Rough figures, taken from calculations and perturbed at random

formula & symmetry & case & theory & result \\
\hline
HfO2 & Pca21 & Pd migration by the interstitial mechanism, polar orthorhombic, charge 0 & approximate HSE06 & E$_{m}$ along [0 0 1] 1.08 eV \\
SiC & F-43m & S migration by the vacancy mechanism, 3C, on Si's site, paired with a vacancy of Si, charge +1, unpaired electrons: 1 & approximate r2SCAN & migration energy (E$_{m}$) for three-dimensional transport 5.78 eV \\